Machine-learning estimates, not calculations

Li(100) [Im-3m] on top of Cs$_2$P$_3$(100) [Fmmm]
functional: estimated r2SCAN+rVV10
remark: this method failed a lab check: work of separation
work of interfacial separation: 0.45 J m⁻²

interface between Al(001) and rock salt-type ZrC(110)
functional: estimated r2SCAN+rVV10
remark: this method has passed no lab check, and failed one on pairs that react
work of separation (WoS): 4.06 J m⁻²

Pm-3m TbHg(111) on I4/mmm Y2BiO2(101)
functional: estimated r2SCAN+rVV10
work of interfacial separation: 1.88 J m⁻²

Ti$_3$AlC(111) [Pm-3m] on top of Hf$_3$Si$_2$(111) [P4/mbm]
functional: estimated r2SCAN+rVV10
work of interfacial separation: 4.34 J m⁻²

interface between RuAl(110) and matlockite-type LaOBr(001)
functional: estimated r2SCAN+rVV10
remark: this method failed a lab check: a work of adhesion's change between two substrates
work of separation (WoS): 0.48 J m⁻²

Ru(0001) [P6$_3$/mmc] on top of Nb$_3$Al$_2$C(110) [P4$_1$32]
functional: estimated r2SCAN+rVV10
work of interfacial separation: 4.52 J m⁻²

Hf$_2$Si(001) [I4/mcm] on top of SrPd$_5$(0001) [P6/mmm]
functional: estimated r2SCAN+rVV10
work of interfacial separation: 5.02 J m⁻²

MgPd(110) [Pm-3m] on top of LiGa(111) [Fd-3m]
functional: estimated r2SCAN+rVV10
work of interfacial separation: 1.33 J m⁻²